Machine-learning estimates, not calculations

When a Na atom occupying a Be site next to W on the Be site in wurtzite BeO is calculated with ML-predicted HSE06, the energy gain upon Na_Be(-1) + W_Be(-3) → Na_Be–W_Be(-4) is -1.25 eV.

We ran ML-predicted HSE06 on a complex of Mg occupying one Al site and one Mg atom in place of a host Al atom at nearest-neighbour separation in α-Al2O3 (remark: shallow levels aren't counted) and found that its ε(-1/-2) − E_V is 1.44 eV.

We ran surrogate HSE06 on Cu on Ga's site next to Fe on Ga's site in β-Ga2O3 and found that its pair binding energy for a Fermi level at the conduction band's bottom is -0.32 eV.

We ran ML-estimated HSE06 on Ag on Sn's site next to Si on Sn's site in rutile SnO2 in P42/mnm (remark: shallow levels aren't counted) and found that its 0/-1 level relative to the VBM is 1.08 eV.

We ran estimated HSE06 on a nickel interstitial beside a Ga_Al substitution in wurtzite AlN in P63mc and found that its binding energy evaluated at the valence band's top is 0.06 eV.

When a complex of Fe at a Hf site and La substituting for Hf in polar orthorhombic HfO2 is calculated with surrogate HSE06, the binding energy of the -2 complex is 0.06 eV.

We ran estimated r2SCAN on Ta on interstitial sites [+5] in rutile TiO2 and found that its energy barrier for diffusion (excluding formation) is 1.34 eV.

When the +4 state of Sn on interstitial sites in Si3N4 (β-phase) is calculated with surrogate r2SCAN, the long-range migration barrier is 0.47 eV.

We ran ML-HSE06 on Mn on Mg's site next to interstitial Mg in rock-salt MgO (remark: shallow levels aren't counted) and found that its location of ε(+2/+1) above the valence band edge is 4.47 eV.

We ran ML-HSE06 on one Sn atom in place of a host In atom next to the Cl_i defect in bixbyite In2O3 and found that its energy gain upon Sn_In(+1) + Cl_i(+1) → Sn_In–Cl_i(+2) is -0.45 eV.

We ran ML-HSE06 on the Sr_W-Cl_i complex in 2H-WSe2 in P63/mmc and found that its binding energy when E_F lies at mid-gap is 1.46 eV.

We ran ML-predicted HSE06 on the K_C-Ni_i pair in 4H-SiC in P63mc (remark: shallow levels aren't counted) and found that its transition level above valence band (+1/0) is 1.17 eV.

We ran estimated r2SCAN on interstitial molybdenum diffusion in InGaAs2 in P-4m2 (ordered zinc-blende, charge +1) and found that its activation energy for migration is 0.64 eV.

We ran ML-r2SCAN on the F_As–V_As complex in the +3 charge state in GaAs (zinc-blende) and found that its migration barrier is 2.37 eV.

When the Ga_Zn substitutional defect with a single Mg atom replacing Zn as its nearest neighbour in zinc-blende ZnTe is calculated with ML-HSE06 (remark: shallow levels aren't counted), the position of the +1/-1 level above the VBM is 2.08 eV.

We ran surrogate r2SCAN on Zr in interstitial configuration in charge state +2 in SnO (tetragonal) and found that its rate-limiting migration barrier is 1.08 eV.

We ran ML-predicted r2SCAN on interstitial In atoms carrying total charge +3 in CaF2 in Fm-3m (fluorite-type) and found that its kinetic barrier to long-range diffusion is 2.36 eV.

We ran ML-HSE06 on Ga on Si's site next to Mn on Si's site in HfSiO4 in I41/amd (remark: shallow levels aren't counted) and found that its transition level above valence band (-1/-2) is 3.4 eV.

We ran ML-predicted HSE06 on a nearest-neighbor pair of substitutional lithium on the zirconium sublattice and germanium in place of one hafnium atom in Hf0.5Zr0.5O2 in hafnia's polar orthorhombic form, with Hf and Zr in alternate (001) planes and found that its binding energy for all-neutral constituents is 0.73 eV.

We ran ML-predicted HSE06 on Ag on Zn's site next to Cu on Zn's site in wurtzite ZnO (remark: shallow levels aren't counted) and found that its ε(+1/0) − E_V is 0.27 eV.

We ran ML-predicted HSE06 on the 1NN complex of substitutional C on the Ga site with Al at a site normally held by Ga in zinc-blende GaP in F-43m and found that its binding energy for all-neutral constituents is 0.08 eV.

When B on C's site next to interstitial Cl in diamond is calculated with surrogate HSE06 (remark: shallow levels aren't counted), the transition level above valence band (+1/0) is 0.03 eV.

When Ru(Ni) diffusing via V(Ni) in fcc Ni is calculated with surrogate r2SCAN, the kinetic barrier to long-range diffusion is 1.41 eV.

When Ti substituting for B directly beside the C-on-B substitution in h-BN in P63/mmc is calculated with ML-estimated HSE06 (remark: shallow levels aren't counted), the 0/-1 ionization level above the VBM is 4.66 eV.